Task: estimate the ML-r2SCAN result for SrMg2Zn2 (C2/m).
Answer: reflectance (λ = 633 nm) 65.6 %

Q: What does ML-r2SCAN+U give for Sr3Ta2Zn22Fe5O37 (P63)?
A: The magnetization is 0.030 T.

Task: estimate the ML-r2SCAN+SOC result for Rb2Ge3As3 (Pnnm).
Answer: energy separation of the spin-split valence bands 0.00 meV

Task: estimate the ML-r2SCAN result for Mn3Ni3Ge2Sb (P-62m).
Answer: magnetization 0.943 T

Q: What does ML-r2SCAN give for LaPt6Mg4 (P-6m2)?
A: The DFT+SOC formation energy is -0.85 eV atom⁻¹.

Q: What does ML-r2SCAN give for RhIr3Ti2 (P4/mmm)?
A: The magnetic moment is 0.001 μB per atom.

Task: estimate the ML-r2SCAN result for Mg4Sc10Al2Zn3 (Amm2).
Answer: volumetric mass density 3.28 g cm⁻³

Q: What does ML-r2SCAN+rVV10 give for Rb4Tl6Os5Cl20F10 (C2/m)?
A: The separation between the lowest conduction band and the next one of the same spin is 0.01 eV.